Output of a DFT surrogate for known or invented materials:

## GaAs (100) (F-43m) grown on MgSe (100) (Fm-3m)
ML-r²SCAN+rVV10 with HSE06 band edges results
valence band offset (GaAs relative to MgSe): 1.4 eV

## NaInSe2 (11-20) (R-3m) grown on Ba3As2O8 (0001) (R-3m), lattice match 4
ML-r²SCAN+rVV10 with HSE06 band edges results
valence band offset (NaInSe2 relative to Ba3As2O8): 1.6 eV